Machine-learning estimates, not calculations

crystal	theory	remark	work of separation [J/m²]
ScPt3(110) (Pm-3m) on GaAs(110) (F-43m)	ML-estimated r2SCAN+rVV10	this method failed a lab check: work of separation	2.69
FeRh(110) (Pm-3m) on Al4C3(0001) (R-3m)	ML-estimated r2SCAN+rVV10	this method failed a lab check: work of separation	1.98